# Output of a DFT surrogate for possibly hypothetical materials

When a dilute Hf solute in body-centered cubic tantalum metal is calculated with ML-DFT (r2SCAN), the ΔH_sol (elemental solute reference) is 0.50 eV.
We ran ML-DFT (r2SCAN) on a dilute Ru solute in copper (Cu) and found that its ΔH_sol (elemental solute reference) is 1.06 eV.
When a dilute Au solute in rhenium (Re) in P63/mmc is calculated with ML-DFT (r2SCAN), the ΔH_sol (elemental solute reference) is 1.18 eV.
We ran ML-DFT (r2SCAN) on a dilute Mg solute in elemental silver (Ag) and found that its ΔH_sol (elemental solute reference) is -0.55 eV.